A fitted model's guesses for possibly hypothetical materials (not calculations)

When amorphous Ta60Y31Nb9 oxide is calculated with ML-r²SCAN with HSE06's shift (remark: a learned potential made the glass; this method failed a lab check), the estimated Tauc gap is 4.66 eV.
When amorphous indium-germanium-antimony-sulfur (14 at.% In, 18 at.% Ge, 38 at.% Sb and 30 at.% S) is calculated with ML-r²SCAN with HSE06's shift (remark: a learned potential made the glass; this method failed a lab check), the estimated Tauc gap is 0.30 eV.